| crystal | space group | theory | vibrational free energy (298 K) [meV/atom] |
|---|---|---|---|
| Li₂FeF₅ | Immm | ML-r²SCAN+U | 27 |
| NaYAs₂O₇ | P4₃ | ML-r²SCAN+U | 40 |
| SrRhAg | Imma | ML-r²SCAN | -52 |
| BiPbSbO₆ | P312 | ML-r²SCAN | 24 |
| La₅Ti₂O₁₀ | C222₁ | ML-r²SCAN | 18 |
| Mg₂BeC | R3m | ML-r²SCAN | 53 |
| K3HoSi2O7 | P63/mcm | ML-r²SCAN | 36 |
| TlCr₃(SO₄)₂(OH)₆ | R-3m | ML-r²SCAN+U | 118 |
| ZrBi₃ | Pm-3m | ML-r²SCAN | -85 |
| MoZrP₃O₁₁ | Pnma | ML-r²SCAN+U | 73 |
| K₄MnO₄ | P-1 | ML-r²SCAN+U | 1 |
| Rb4La2V4Bi4O21 | I-4m2 | ML-r²SCAN | 14 |